Surrogate-model predictions

a film of tetragonal Ta3B2(100) on tetragonal SnO2(100) was studied in estimated r2SCAN+rVV10 (remark: this method failed a lab check: work of separation), where its work of separation equals 3.88 J/m².
a film of D022 NbGa3(001) on rhombohedral La4Ti3O12(10-14) was studied in estimated r2SCAN+rVV10 (remark: this method failed a lab check: work of separation), where its work of separation equals 1.24 J/m².
a film of rhombohedral MgAl2Se4(0001) on cubic BeS(110) was studied in estimated r2SCAN+rVV10, where its work of separation equals 0.22 J/m².
Within estimated r2SCAN+rVV10, a film of tetragonal YSi2(101) on cubic Si(100) (remark: this method failed a lab check: work of separation) is found to have a work of separation of 1.98 J/m².
Within estimated r2SCAN+rVV10, a film of tetragonal NbTe4(110) on cubic Ca3SnO(110) (remark: this method failed a lab check: work of separation) is found to have a work of separation of 1.16 J/m².
a film of anti-ThCr2Si2-type La2BiO2(103) on orthorhombic BaZnOS(010) was studied in estimated r2SCAN+rVV10 (remark: this method failed a lab check: work of separation), where its work of separation equals 0.58 J/m².
Within estimated r2SCAN+rVV10, a film of bcc Li(111) on tetragonal Sr4As2O(101) (remark: this method failed a lab check: work of separation) is found to have a work of separation of 0.86 J/m².
Within estimated r2SCAN+rVV10, Ni(001) on Ti2N(101) (anti-rutile structure) (remark: this method has passed no lab check, and failed one on pairs that react) is found to have a work of separation of 3.93 J/m².